# Neural-network predictions for known or invented materials (not calculations)

## junction between AlAs$_{1-x}$P$_x$ (x = 0.75) and ZnSe$_{1-x}$Te$_x$ (x = 0.125), (110) orientation, at the in-plane lattice constant of GaAs
ML-HSE06+SOC results
remark: this method failed a lab check
conduction band offset E$_c$(ZnSe$_{0.875}$Te$_{0.125}$) − E$_c$(AlAs$_{0.25}$P$_{0.75}$): 0.1 eV

## BaCa$_3$SnN$_4$ (P$\bar{1}$)
ML-DFT (r2SCAN) results
compression modulus: 80 GPa

## SrZr$_2$O$_5$ (Cmcm)
ML-hybrid DFT (HSE06) results
predicted energy gap: 5.5 eV

## PtSn/BAs(001) Schottky contact
ML-DFT (r2SCAN) results
interfacial energy γ: 0.8 J/m^2

## La$_3$BeAlS$_7$ (P6$_3$), V$_{S}$ defect
ML-r²SCAN with HSE06 band edges results
remark: further charges may be stable
(1+/0) defect level above the top of the valence band: 2.7 eV

## junction between InAs and In$_{0.4375}$Al$_{0.5625}$As$_{0.3125}$P$_{0.1875}$Sb$_{0.5}$, (001) orientation, at the in-plane lattice constant of InP
ML-HSE06+SOC results
remark: this method failed a lab check
valence band offset E$_v$(InAs) − E$_v$(In$_{0.4375}$Al$_{0.5625}$As$_{0.3125}$P$_{0.1875}$Sb$_{0.5}$): -0.1 eV

## amorphous Al55Si33Y12 oxide
ML-DFT (r2SCAN) results
remark: a learned potential made the glass
predicted E$_g$ including tail states: 4.5 eV

## Cr(110) on top of Ga$_2$O$_3$(010) (β-gallia type)
ML-r²SCAN+rVV10 with HSE06 band edges results
n-SBH: 0.5 eV

## AlBaS$_3$ (P$\bar{3}$1m)
ML-r²SCAN+rVV10 results
effective mass (holes): 1.1 m0

## Bi$_2$HgO$_4$ (P$\bar{1}$)
ML-HSE06, on the structure from r²SCAN+rVV10 results
HSE06 electronic dielectric constant: 5.3

## LaTe(100) (Fm$\bar{3}$m)/PbZrO$_3$(001) (Pbam) stack
ML-r²SCAN+rVV10 results
remark: this method failed a lab check
work of separation: 1.4 J/m^2

## junction between Zn$_{0.9375}$Mg$_{0.0625}$S$_{0.25}$Te$_{0.75}$ and AlAs$_{1-x}$Sb$_x$ (x = 0.875), (001) orientation, at the in-plane lattice constant of InP
ML-HSE06+SOC results
remark: this method failed a lab check
conduction band offset E$_c$(AlAs$_{0.125}$Sb$_{0.875}$) − E$_c$(Zn$_{0.9375}$Mg$_{0.0625}$S$_{0.25}$Te$_{0.75}$): 0.0 eV

## Fm-3m LiF(100) on Cmc21 Bi2GeO5(110)
ML-r²SCAN+rVV10 with HSE06 band edges results
valence band offset E$_v$(LiF) − E$_v$(Bi$_2$GeO$_5$): -2.9 eV

## Zr$_2$N$_2$Se (P6$_3$/mmc), H$_{i}$ defect, growth conditions most conducive to defect formation
ML-r²SCAN with HSE06 band edges results
remark: further charges may be stable
formation energy for E$_F$ in the middle of the band gap: 1.2 eV

## Mg$_{15}$Zn$_5$SeS$_3$O$_{16}$ (R3), Se$_{Zn}$ defect
ML-hybrid DFT (HSE06) results
remark: further charges may be stable
(0/1−) defect level above the top of the valence band: 2.6 eV

## Co3As (I-4)
ML-DFT-PBEsol results
modulus of elasticity in shear: 72 GPa